Estimates, from a fitted model

Columns: ML-estimated band gap [electron volts]; ML-estimated room-temperature thermal conductivity [W m⁻¹ K⁻¹]; ML-estimated mean atomic volume [Å³]; ML-estimated polycrystalline bulk modulus [GPa]; ML-estimated highest zone-centre phonon frequency [wavenumbers]
Bi1.99Sn0.01Te2S (R-3m) | 0.29, 0.85, 31.3, 39, 192
Ba$_{2}$CoAg$_{2}$Se$_{1.6}$S$_{0.4}$O$_{2}$ | 1.49, 1.07, 19.64, 62, 444
Tl$_{2}$VAgTe$_{4}$ | 0.45, 0.359, 30.4, 22, 265
Tb$_{6}$SeO$_{12}$ | 3.69, 2.62, 13.50, 160, 723
NaNdSiS4 | 3.45, 1.21, 23.1, 36, 532
RbEuGeS4 | 1.74, 1.26, 26.4, 27, 423
TeMnP$_{2}$O$_{7}$ | 3.80, 2.11, 13.35, 57, 1121
Zn$_{0.68}$Cu$_{0.32}$Cr$_{2}$S$_{4}$ | 1.41, 3.06, 17.59, 90, 405
SnAs$_{2}$O$_{3}$Cl$_{8}$ | 3.39, 0.96, 24.8, 12, 867
Mg$_{1.08}$Cd$_{1.92}$P$_{2}$ | 1.33, 2.39, 20.9, 64, 284
Ti$_{0.7}$Zr$_{0.3}$O$_{2}$ | 3.46, 3.40, 10.85, 170, 812
Ag$_{2}$SrSnS$_{4}$ | 1.59, 0.63, 23.6, 40, 352
Ho$_{2}$Se$_{0.09}$O$_{2.91}$ | 4.95, 5.7, 14.95, 150, 614
Zn$_{0.1}$Mg$_{0.9}$Ga$_{2}$Se$_{4}$ | 2.84, 2.25, 24.8, 43, 306
BiBr0.8I0.2 | 0.24, 0.60, 35.0, 20, 146
Sb$_{2}$H$_{15}$N$_{6}$F$_{7}$ | 5.12, 1.15, 9.48, 16, 2891
In0.28Ga0.72P | 2.19, 18.2, 21.6, 80, 371
SrEr$_{2}$Se$_{4}$ (Pnma) | 2.35, 1.61, 27.0, 59, 205
Si$_{2}$P$_{3}$ | 1.51, 12.6, 17.69, 80, 527
KScP$_{2}$Se$_{6}$ | 1.89, 1.21, 27.6, 21, 492
Al$_{0.5}$Cd$_{0.5}$As$_{0.45}$Te$_{0.55}$ | 1.90, 3.34, 27.7, 57, 348
Ge$_{2}$PClO$_{4}$ | 4.46, 2.79, 17.91, 17, 1044
Li$_{1.54}$Ge$_{0.46}$Ga$_{0.5}$Zn$_{0.5}$N$_{3}$ | 3.19, 5.01, 10.52, 100, 896
Cs2Ag0.95Li0.05Br2I | 3.55, 0.254, 40.3, 14, 177
CeCuSeO | 1.92, 2.17, 17.61, 80, 386
TlLaTe2 | 1.26, 0.93, 36.6, 29, 126
Li3GaAs2 | 1.48, 4.82, 17.70, 44, 385
Ho$_{0.98}$Gd$_{0.02}$PO$_{4}$ | 8.48, 7.3, 11.89, 150, 1062
AsGeOs | 0.60, 7.8, 16.25, 170, 330
InTe$_{6}$SbSn$_{3}$ | 0.40, 0.477, 31.7, 32, 148
Y0.4Al0.6N | 4.01, 5.8, 12.38, 150, 787
Ca2O3 | 4.77, 6.2, 13.24, 110, 718